Within ML-r2SCAN, a neutral nitrogen-site vacancy in K4MgZr3N6 (R-3m, #166) (N-rich chemical potentials) is found to have a defect formation enthalpy ΔH_f of 3.25 eV. P63/mmc MoSe2(0001) on P42/nmc HfO2(100) was studied in ML-r²SCAN+rVV10 (remark: this method failed a lab check), where its separation work equals 0.50 J/m².